Estimates, from a fitted model

compound | ML-estimated elastic stiffness constant C33 [GPa]
I4/mmm ZrSb$_{3}$: 131
Dy$_{4}$Mn$_{7}$O$_{17}$: 295
Cs4Er2NiBr12: 34.5
In$_{2}$Se$_{2.57}$Te$_{0.43}$: 41.0
SeRuN$_{3}$: 97
CaAl$_{2}$Ag$_{2}$Pd$_{3}$: 155
RbCuBr$_{3}$: 35.4
Na$_{5}$PS$_{4}$O$_{17}$: 75